Please note that all values here are machine-learned estimates of the indicated method's results, not actual calculations or measurements. Some random noise has been added.

The table lists the ML-predicted HSE06 E_b (positive if bound) for neutral defects for the Pt–H complex (Pt_Ge–H_i) in diamond-cubic germanium as 1.4 eV.
The table lists the ML-predicted HSE06 binding energy (positive if they attract) (between neutral defects) for Co on Si's site next to interstitial W in zinc-blende SiGe (F-43m, an ordered alloy) as 2.09 eV.
The table lists the ML-predicted HSE06 E_bind (positive means attraction) for neutral defects for a substitutional Zn dopant paired with interstitial Zn (Zn_{Ge}–Zn_{i}) in diamond-cubic Ge (Fd-3m) as 1.40 eV.
Next is Be on Ge's site next to N on Ge's site in diamond-cubic Ge (Fd-3m), where ML-predicted HSE06 puts the pairing energy (neutral pair from neutral constituents, positive = bound) at about 1.4 eV.
Turning to diamond-cubic Ge containing the Ru interstitial attached to a vacancy with three C on neighbouring lattice sites, the ML-predicted HSE06 attachment energy (one extra neutral interstitial joining a neutral cluster, positive if bound) amounts to 3.8 eV.
In the ML-predicted HSE06 description of Sb<sub>Si</sub>-Sb<sub>Si</sub> in diamond cubic elemental silicon, the pair binding energy for neutral defects (> 0 is attractive) is about -0.1 eV.
This section concerns a scandium–gold defect pair (Scᵢ–Au_Si) in zinc-blende Si₀.₅Ge₀.₅ (ordered alloy structure), whose association energy (isolated defects minus complex) for neutral defects in ML-predicted HSE06 is 2.3 eV.
In the ML-predicted HSE06 description of Au on Ge's site next to Re on Ge's site in diamond-cubic Ge (Fd-3m), the E_bind (energy cost of separating the pair) for neutral pair from neutral constituents is 0.2 eV.
Within ML-predicted HSE06, the interstitial binding energy (relative to the existing neutral cluster and a distant neutral interstitial, positive if bound) for interstitial Hf held at a vacancy whose nearest neighbours include two As in diamond-cubic Ge (Fd-3m) comes to 2.8 eV.
Within the ML-predicted HSE06 approximation, the binding energy (positive if they attract) (between neutral defects) for an interstitial Ta atom next to substitutional Sr on the Ge site in zincblende Si0.5Ge0.5 (ordered alloy) takes the value about 2.5 eV.
We consider the Se2NV cluster in diamond cubic Si (Fd-3m) (remark: all defects neutral), for which the ML-predicted HSE06 total vacancy-dopant binding energy is about 7.6 eV.
Modelling the Cr–vacancy pair in diamond-cubic germanium (Fd$\bar{3}$m, cubic) with ML-predicted HSE06, one finds that the association energy for neutral defects (positive means attraction) is 1.53 eV.
We consider a C interstitial defect adjacent to a Cu interstitial defect in zinc-blende Si0.5Ge0.5 (ordered alloy structure), for which the ML-predicted HSE06 binding energy of the complex (neutral defects, isolated defects minus complex) is 1.5 eV.
